## ZnAl<sub>2</sub>BaSe<sub>5</sub> [P2<sub>1</sub>]
ML-r2SCANh results
static dielectric constant κ: 10.5

## IrCaNa<sub>2</sub>O<sub>4</sub> [I-42m]
ML-r²SCAN results
static dielectric constant κ: 11.5

## Cr<sub>15</sub>K<sub>3</sub>Si<sub>2</sub>Se<sub>24</sub>S<sub>4</sub> [C2]
ML-r²SCAN results
static dielectric constant κ: 12.9

## Bi<sub>2</sub>TeO<sub>6</sub> [Cmce]
ML-r2SCANh results
static dielectric constant κ: 37.4

## TaErO<sub>4</sub> [P2<sub>1</sub>/c]
ML-r²SCAN results
static dielectric constant κ: 43.5

## TiNiSi<sub>2</sub>O<sub>7</sub> [P1]
ML-PBEsol+U results
static dielectric constant κ: 11.1

## PdMo<sub>2</sub>InO<sub>9</sub> [P2<sub>1</sub>/c]
ML-r2SCAN+U and HSE06 results
static dielectric constant κ: 9.6

## BeZnGe<sub>2</sub>O<sub>4</sub> [I-4]
ML-r²SCAN results
static dielectric constant κ: 11.2

## Co3Pa(BO3)4 [P21/c]
ML-r2SCAN+U and HSE06 results
static dielectric constant κ: 10.9

## CaSiNi<sub>2</sub>Ge<sub>2</sub>Ru<sub>3</sub>O<sub>15</sub> [P1]
ML-r2SCAN+U and HSE06 results
static dielectric constant κ: 13.9

## ordered Ge<sub>0.5</sub>Sn<sub>0.5</sub>As [Cm]
ML-r²SCAN results
static dielectric constant κ: 11.9

## Mn<sub>2</sub>SiS<sub>4</sub> [P2<sub>1</sub>]
ML-r2SCANh results
static dielectric constant κ: 8.8

## LaPO4 [I41/a]
ML-r2SCANh results
static dielectric constant κ: 12.8

## VNdO<sub>4</sub> [I4<sub>1</sub>/amd]
ML-r²SCAN results
static dielectric constant κ: 10.9

## Bi<sub>2</sub>Ba<sub>2</sub>O<sub>2</sub>S<sub>3</sub> [C2/m]
ML-r2SCAN and r2SCAN+rVV10 results
static dielectric constant κ: 43.4

## MoCa<sub>2</sub>O<sub>4</sub> [Amm2]
ML-r2SCAN+U and HSE06 results
static dielectric constant κ: 16.2

## MgCaGeP<sub>5</sub> [P1]
ML-HSEsol results
static dielectric constant κ: 14.0

## Sr2HoSbO6 [Fm-3m]
ML-r²SCAN results
static dielectric constant κ: 25.6

## ScLaCa<sub>2</sub>O<sub>6</sub> [R-3]
ML-r²SCAN results
static dielectric constant κ: 24.6

## AuGdN2 [R-3m]
ML-r²SCAN results
static dielectric constant κ: 17.1

## Bi<sub>2</sub>Ra<sub>2</sub>Te<sub>5</sub> [Cc]
ML-r2SCAN and r2SCAN+rVV10 results
static dielectric constant κ: 38.4

## C<sub>6</sub>H<sub>5</sub>N<sub>3</sub>OS [P-1]
ML-r²SCAN results
static dielectric constant κ: 4.39

## Rb3Ce3NdMn3Se11 [Cmcm]
ML-r2SCAN and r2SCAN+rVV10 results
static dielectric constant κ: 11.8

## BeSe [P63/mmc]
ML-r2SCAN and r2SCAN+rVV10 results
static dielectric constant κ: 23.9